Machine-learning estimates, not calculations

Pm-3m KMgH3(110) on C2/m Gd3BiO3(100) by ML-estimated r2SCAN+rVV10 -> ideal work of separation 1.3 J m-2
tetragonal MoO2(100) deposited on TiAl3(101) by ML-estimated r2SCAN+rVV10 -> ideal work of separation 2.9 J m-2
Mo-ended A15-type Mo3Si(110) covered by Al(111) by ML-estimated r2SCAN+rVV10 (remark: this method has passed no lab check, and failed one on pairs that react) -> ideal work of separation 4.2 J m-2
ScAl3(111) deposited on Ba3V2O8(0001) by ML-estimated r2SCAN+rVV10 (remark: this method failed a lab check: work of separation) -> ideal work of separation 0.7 J m-2
Pt2Si(101) deposited on SrPd5(10-10) by ML-estimated r2SCAN+rVV10 -> ideal work of separation 3.1 J m-2
Ba5Sb4(100) deposited on cubic PbTiO3(100) by ML-estimated r2SCAN+rVV10 -> ideal work of separation 1.2 J m-2
Tm(0001) deposited on GeS(100) by ML-estimated r2SCAN+rVV10 (remark: this method failed a lab check: work of separation) -> ideal work of separation 2.5 J m-2
YGe3(021) deposited on LaMg(110) by ML-estimated r2SCAN+rVV10 -> ideal work of separation 2.2 J m-2
Ni5Ge3(100) deposited on YNiSb(110) by ML-estimated r2SCAN+rVV10 (remark: this method failed a lab check: work of separation) -> ideal work of separation 2.6 J m-2
Ir(100) deposited on NiTe2(0001) by ML-estimated r2SCAN+rVV10 -> ideal work of separation 2.7 J m-2
TmTl(111) deposited on CaZn2As2(0001) by ML-estimated r2SCAN+rVV10 (remark: this method failed a lab check: work of separation) -> ideal work of separation 1.6 J m-2
P63/mmc Nb2AlC(0001) on Cmcm TlI(010) by ML-estimated r2SCAN+rVV10 (remark: this method failed a lab check: work of separation) -> ideal work of separation 1.3 J m-2
tetragonal YSi2(001) deposited on CuAl(10-1) by ML-estimated r2SCAN+rVV10 -> ideal work of separation 2.2 J m-2
TiN(100) deposited on LaPt2(100) by ML-estimated r2SCAN+rVV10 -> ideal work of separation 1.8 J m-2
Sr-ended cubic perovskite-type SrMoO3(001) covered by Pb(111) by ML-estimated r2SCAN+rVV10 (remark: this method has passed no lab check, and failed one on pairs that react) -> ideal work of separation 0.7 J m-2
P-3m1 Ag2F(10-10) on Cmcm ZrSi2(010) by ML-estimated r2SCAN+rVV10 -> ideal work of separation 2.9 J m-2